## Ca3Sc2TiO9 in Immm
ML-r2SCAN, with PBEsol+U's ε∞ results
static relative permittivity: 34.7

## BaW₂O₄(PO₄)₂ in P2₁/c
ML-r2SCAN, with HSE06's ε∞ results
static relative permittivity: 11.7

## ordered SiTe₀.₅S₁.₅ in C2
ML-r2SCAN and r2SCAN+rVV10 results
static relative permittivity: 7.9

## K₂Ba₆Ca₃Al₂Bi₈ in Pnnm
ML-r2SCAN and r2SCAN+rVV10 results
static relative permittivity: 17.0

## Ca₃O₄ in Cmcm
ML-r2SCAN+U and HSE06 results
static relative permittivity: 12.6

## BaZrTeO₆ in Pnma
ML-DFT (r2SCAN) results
static relative permittivity: 13.3

## BaSr₂Te₃PbS in P1̄
ML-r2SCAN and r2SCAN+rVV10 results
static relative permittivity: 23.6

## Zr₂YTa₂SbO₁₂ in C2/c
ML-HSEsol results
static relative permittivity: 32.6

## SrGa2Te4 in I422
ML-r2SCAN and r2SCAN+rVV10 results
static relative permittivity: 12.8

## KBiO2 in R-3m
ML-r2SCAN+U and HSE06 results
static relative permittivity: 35.7

## Sr₃Hf₂ZrN₆ in C2/m
ML-DFT (r2SCAN) results
static relative permittivity: 107

## BiZr3F15 in R-3c
ML-r2SCAN+U and HSE06 results
static relative permittivity: 13.0

## Ag₂Nb₄O₁₁ in R3̄c
ML-DFT (r2SCAN) results
static relative permittivity: 108

## Mg₂VGeIr₇O₂₀ in P1̄
ML-DFT (r2SCAN) results
static relative permittivity: 21.6

## Co₄AgH₃O₈ in R3̄m
ML-r2SCAN+U results
static relative permittivity: 9.9

## Ba₃SrY₃F₁₇ in I4/mmm
ML-DFT (r2SCAN) results
static relative permittivity: 8.6

## Cr₂O₂(SeO₄) in Ccce
ML-DFT (r2SCAN) results
static relative permittivity: 9.9

## CaMnOS in Cmc2₁
ML-r2SCANh results
static relative permittivity: 9.8

## BaZn2P2 in I4/mmm
ML-r2SCAN and r2SCAN+rVV10 results
static relative permittivity: 26.1

## KBa₃NbO₆ in R3̄c
ML-DFT (r2SCAN) results
static relative permittivity: 21.1

## Ca₂Mg₂(PtN₂)N₂ in Pnma
ML-hybrid DFT (HSE06) results
static relative permittivity: 17.8

## SrBiBS₄ in C2/m
ML-r2SCAN and r2SCAN+rVV10 results
static relative permittivity: 24.8

## Zn₂SnSeS₃ in C2/m
ML-DFT (r2SCAN) results
static relative permittivity: 11.1

## Na₂ScInO₄ in P2/m
ML-DFT (r2SCAN) results
static relative permittivity: 12.5